ML estimates for possibly hypothetical materials.

[ML-hybrid DFT (HSE06)] CdSnSe2 in R3m: estimated band gap = 1.11 eV
[ML-DFT (r2SCAN)] HfTa(110) in Cmcm, orthorhombic: work function = 3.66 eV
[an ML model of a learned potential] amorphous As85Y10La5 oxynitride with 28% N: density = 4.36 g/cm³
[ML-DFT (r2SCAN)] Mg2Mn4Nb3Ga3Au4 in P4/mmm, tetragonal: bulk modulus = 113 GPa